Estimated by a model fitted to DFT

{"compound": "Li (100)/LaMg (100)", "method": "ML-predicted r²SCAN+rVV10", "interfacial work of separation [J m-2]": 1.13}
{"compound": "SrMg2Sb2 (0001)/AlPO4 (0001)", "method": "ML-predicted r²SCAN+rVV10", "interfacial work of separation [J m-2]": 1.62}
{"compound": "Zn (0001) deposited on BaO (110) (rock salt structure)", "method": "ML-predicted r²SCAN+rVV10", "remark": "this method failed a lab check: a work of adhesion's change between two substrates", "interfacial work of separation [J m-2]": 1.1}
{"compound": "Nb5B6 (010)/hexagonal MoS2 (0001)", "method": "ML-predicted r²SCAN+rVV10", "remark": "this method failed a lab check: work of separation", "interfacial work of separation [J m-2]": 1.78}
{"compound": "P-3m1 Sc2C(01-11) on P63/mcm Ti5Si3(0001)", "method": "ML-predicted r²SCAN+rVV10", "interfacial work of separation [J m-2]": 2.72}
{"compound": "Fm-3m Mg2Si(111) on P63mc ZnS(0001)B", "method": "ML-predicted r²SCAN+rVV10", "interfacial work of separation [J m-2]": 0.73}
{"compound": "Co2MnSn (110)/Zn2SnO4 (010) [spinel (110)]", "method": "ML-predicted r²SCAN+rVV10", "remark": "this method failed a lab check: work of separation", "interfacial work of separation [J m-2]": 2.85}
{"compound": "AuSn4 (001)/SnO2 (110)", "method": "ML-predicted r²SCAN+rVV10", "remark": "this method failed a lab check: work of separation", "interfacial work of separation [J m-2]": 1.04}
{"compound": "Pm-3m TbHg(100) on Imm2 Cu2SnTe3(101)", "method": "ML-predicted r²SCAN+rVV10", "interfacial work of separation [J m-2]": 1.97}
{"compound": "Pr2O2Te (103)/rhombohedral GeTe (11-20)", "method": "ML-predicted r²SCAN+rVV10", "interfacial work of separation [J m-2]": 0.62}
{"compound": "ScTe (10-10)/HgPo (110)", "method": "ML-predicted r²SCAN+rVV10", "interfacial work of separation [J m-2]": 0.87}
{"compound": "SrZnF4 (001)/SrTiO3 (100)", "method": "ML-predicted r²SCAN+rVV10", "interfacial work of separation [J m-2]": 1.33}
{"compound": "Ti2AlN (0001)/LaMg3 (111)", "method": "ML-predicted r²SCAN+rVV10", "interfacial work of separation [J m-2]": 2.79}
{"compound": "Pm-3m YZn(100) on Pnma SrSnO3(010)", "method": "ML-predicted r²SCAN+rVV10", "remark": "this method failed a lab check: work of separation", "interfacial work of separation [J m-2]": 4.65}
{"compound": "Al (001) deposited on Al-terminated LiAlO2 (101) (γ-LiAlO2 structure)", "method": "ML-predicted r²SCAN+rVV10", "remark": "this method failed a lab check: a work of adhesion's change between two substrates", "interfacial work of separation [J m-2]": 1.3}
{"compound": "Pm-3n W(110) on F-43m TiCoSb(110)", "method": "ML-predicted r²SCAN+rVV10", "remark": "this method failed a lab check: work of separation", "interfacial work of separation [J m-2]": 3.8}
{"compound": "Pm-3m Ba3SnO(110) on Cmcm ZrGe2(010)", "method": "ML-predicted r²SCAN+rVV10", "interfacial work of separation [J m-2]": 1.35}
{"compound": "HfB2 (0001)/BaAl2O4 (0001)", "method": "ML-predicted r²SCAN+rVV10", "remark": "this method failed a lab check: work of separation", "interfacial work of separation [J m-2]": 2.64}
{"compound": "Sb2S3 (101)/KMgF3 (100)", "method": "ML-predicted r²SCAN+rVV10", "interfacial work of separation [J m-2]": 0.3}
{"compound": "Ag (001) deposited on TaN (11−20) (ε-TaN structure)", "method": "ML-predicted r²SCAN+rVV10", "remark": "this method has passed no lab check, and failed one on pairs that react", "interfacial work of separation [J m-2]": 1.3}
{"compound": "P21/c Co2Al9(101) on I4/mmm MoSi2(101)", "method": "ML-predicted r²SCAN+rVV10", "interfacial work of separation [J m-2]": 3.5}
{"compound": "Pnma SrY2O4(100) on Fm-3m SrF2(111)", "method": "ML-predicted r²SCAN+rVV10", "interfacial work of separation [J m-2]": 0.53}
{"compound": "Na (100)/Mo3B2 (110)", "method": "ML-predicted r²SCAN+rVV10", "interfacial work of separation [J m-2]": 1.65}
{"compound": "K2PdCl4 (111)/TlBiS2 (10-11)", "method": "ML-predicted r²SCAN+rVV10", "interfacial work of separation [J m-2]": 0.44}